Surrogate-model predictions

With ML-estimated HSE06, we obtain for the nearest-neighbour configuration of the Ta-on-Zr substitution and substitutional Be on the Zr site in monoclinic ZrO2 (remark: shallow levels aren't counted) a depth of the -1/-2 level below the CBM of 0.22 eV.

With ML-estimated HSE06, we obtain for the first-neighbour pair formed by the V_C defect and interstitial F in 4H-SiC in P63mc (remark: shallow levels aren't counted) a distance of the +2/+1 level below the conduction band of 2.64 eV.

Calculations on C on O's site next to a vacancy of Al in theta-Al2O3 in C2/m with surrogate HSE06 (remark: shallow levels aren't counted) yield a depth of the +5/+4 level below the CBM of 6.06 eV.

Calculations on a complex of N on the O site and a Na atom at an interstitial site in hexagonal La2O3 with ML-HSE06 (remark: shallow levels aren't counted) yield a 0/-2 transition level relative to the CBM (downward) of 0.1 eV.